Compound; Method; Remark; Result
rhombohedral Bi2Te3(0001)/rhombohedral KLaTe2(10-14) heterostructure; ML-r2SCAN+rVV10 with HSE06 band edges; -; valence-band edge of Bi2Te3 above that of KLaTe2 -0.41 eV
Si0.53Ba0.2P0.18In0.09O1.845 glass; ML-r2SCAN+rVV10; a learned potential made the glass; volumetric mass density 3.41 g/cm^3